ordered CuSn$_{0.5}$Si$_{0.5}$Se$_2$ [Pmn2$_1$]; ML-r²SCAN; largest shear piezoelectric modulus d 10 pC/N
cubic SrS(100)/B1 CdO(100) interface, lattice match 2; ML-r2SCAN+rVV10; shortest distance across the interface 2.6 angstrom